trigonal MoFe9Sb3 (P-3m1) by ML-r2SCAN -> states at Fermi level with spin-orbit coupling 0.7 per eV per atom
hexagonal HfMgZn5Ni3Pt4 (P-6m2) by ML-r2SCAN -> states at Fermi level with spin-orbit coupling 0.38 per eV per atom
cubic IrCdBi (F-43m) by ML-r²SCAN+rVV10 -> states at Fermi level with spin-orbit coupling 0.56 per eV per atom
orthorhombic ZrSbAs (Pnma) by ML-r²SCAN+rVV10 -> states at Fermi level with spin-orbit coupling 0.16 per eV per atom
rhombohedral MgSn2Te (R-3m) by ML-r²SCAN+rVV10 -> states at Fermi level with spin-orbit coupling 0.16 per eV per atom
monoclinic CaMn2Sn3 (C2/m) by ML-r2SCAN -> states at Fermi level with spin-orbit coupling 0.46 per eV per atom
tetragonal Co3Cu33Si5Ni12Ir9 (P4/mmm) by ML-r2SCAN -> states at Fermi level with spin-orbit coupling 0.54 per eV per atom
rhombohedral Ca8LaY3Sn12Rh16 (R3m) by ML-r2SCAN -> states at Fermi level with spin-orbit coupling 0.44 per eV per atom
monoclinic Sr3Ag4Au2 (C2/m) by ML-r2SCAN -> states at Fermi level with spin-orbit coupling 0.33 per eV per atom
monoclinic Sr5La4Ga3Te15 (C2/m) by ML-r²SCAN+rVV10 -> states at Fermi level with spin-orbit coupling 0.13 per eV per atom
cubic Pt4BiSb3 (Pm-3m) by ML-r2SCAN -> states at Fermi level with spin-orbit coupling 0.51 per eV per atom
orthorhombic Ti2Zn2NiPdRh2 (Cmc21) by ML-r2SCAN -> states at Fermi level with spin-orbit coupling 0.39 per eV per atom